Machine-learning estimates, not calculations

orthorhombic FeSe₂(101) covered by α-Pt₂Si(100) by estimated r2SCAN+rVV10 (remark: this method failed a lab check: work of separation) → work of separation 1.48 J/m²
hexagonal InGaO₃(0001) covered by zircon-type ZrSiO₄(100) by estimated r2SCAN+rVV10 → work of separation 1.04 J/m²
hexagonal CdS(11-20) covered by cubic V₃Sn(100) by estimated r2SCAN+rVV10 (remark: this method failed a lab check: work of separation) → work of separation 1.87 J/m²
bcc Na(100) covered by hexagonal Be(10-10) by estimated r2SCAN+rVV10 → work of separation 1.28 J/m²
rhombohedral Al₂O₃(11-23) covered by cubic La(100) by estimated r2SCAN+rVV10 (remark: this method failed a lab check: work of separation) → work of separation 2.15 J/m²
fluorite-structured CdF₂(111)/AgMg(110) interface by estimated r2SCAN+rVV10 (remark: this method failed a lab check: a work of adhesion's change between two substrates) → work of separation 1.51 J/m²
CsCl-type LiTl(111) covered by trigonal PtSe₂(0001) by estimated r2SCAN+rVV10 → work of separation 0.98 J/m²
tetragonal TiSb₂(101) covered by bcc Ta(100) by estimated r2SCAN+rVV10 → work of separation 3.28 J/m²
Be(0001) on SiO2(100) (rutile structure) by estimated r2SCAN+rVV10 (remark: this method failed a lab check: a work of adhesion's change between two substrates) → work of separation 0.15 J/m²
phase III KNO₃(11-20) covered by rhombohedral MoS₂(0001) by estimated r2SCAN+rVV10 → work of separation 0.25 J/m²
spinel-structured ZnGa₂O₄(001)/Y(0001) interface by estimated r2SCAN+rVV10 (remark: this method failed a lab check: a work of adhesion's change between two substrates) → work of separation 2.48 J/m²
MoSi-ended A15-structured Mo₃Si(001)/Cu(001) interface by estimated r2SCAN+rVV10 (remark: this method has passed no lab check, and failed one on pairs that react) → work of separation 3.4 J/m²
orthorhombic Cr₃C₂(101) covered by L12 ThRh₃(100) by estimated r2SCAN+rVV10 → work of separation 4.24 J/m²
perovskite PrScO₃(100) covered by orthorhombic RuB₂(110) by estimated r2SCAN+rVV10 (remark: this method failed a lab check: work of separation) → work of separation 2.04 J/m²
defect chalcopyrite ZnIn₂Te₄(100) covered by cubic ScNiSb(110) by estimated r2SCAN+rVV10 → work of separation 1.22 J/m²
tetragonal CuInS₂(110) covered by tetragonal Ni₃P(101) by estimated r2SCAN+rVV10 (remark: this method failed a lab check: work of separation) → work of separation 1.52 J/m²
rhombohedral CuInO₂(11-20) covered by tetragonal FePd(101) by estimated r2SCAN+rVV10 (remark: this method failed a lab check: work of separation) → work of separation 1.68 J/m²
Ti-ended 312 MAX-structured Ti₃AlC₂(0001)/Cd(0001) interface by estimated r2SCAN+rVV10 (remark: this method has passed no lab check, and failed one on pairs that react) → work of separation 3.04 J/m²
hexagonal LaSeF(10-12) covered by hexagonal SrPd₅(10-10) by estimated r2SCAN+rVV10 (remark: this method failed a lab check: work of separation) → work of separation 1.8 J/m²
cubic ZnSe(110) covered by perovskite YScO₃(100) by estimated r2SCAN+rVV10 → work of separation 1.18 J/m²
R-3m Ba2PCl(10-14) on Fm-3m KCl(100) by estimated r2SCAN+rVV10 → work of separation 0.55 J/m²
Cmce Ga(100) on I4/mmm TiAl3(001) by estimated r2SCAN+rVV10 → work of separation 2.94 J/m²
cubic HfB₁₂(111) covered by β-Ta₂N(0001) by estimated r2SCAN+rVV10 → work of separation 8.85 J/m²
orthorhombic AlGaN₂(100) [wurtzite (11-20)] covered by orthorhombic Sr₂Sn(100) by estimated r2SCAN+rVV10 → work of separation 1.25 J/m²
I4/mmm WSi2(001) on Cmc21 WP2(021) by estimated r2SCAN+rVV10 → work of separation 2.24 J/m²
Zr(0001) on B-ended TiB2(0001) (aluminium diboride structure) by estimated r2SCAN+rVV10 (remark: this method has passed no lab check, and failed one on pairs that react) → work of separation 7.43 J/m²
cubic PbS(100) covered by rhombohedral KYS₂(10-14) by estimated r2SCAN+rVV10 → work of separation 0.91 J/m²
D0a TaNi₃(010) covered by L12 ThRh₃(110) by estimated r2SCAN+rVV10 → work of separation 4.95 J/m²
orthorhombic YFeO₃(110) covered by cubic TiIr₃(111) by estimated r2SCAN+rVV10 (remark: this method failed a lab check: work of separation) → work of separation 2.48 J/m²
body-centered tetragonal In(110) covered by fcc Ac(110) by estimated r2SCAN+rVV10 → work of separation 2.03 J/m²
cubic AlAs(100) covered by orthorhombic SrHfO₃(010) by estimated r2SCAN+rVV10 → work of separation 1.89 J/m²
orthorhombic perovskite-structured NaTaO₃(120)/Ti(0001) interface by estimated r2SCAN+rVV10 (remark: this method failed a lab check: a work of adhesion's change between two substrates) → work of separation 2.27 J/m²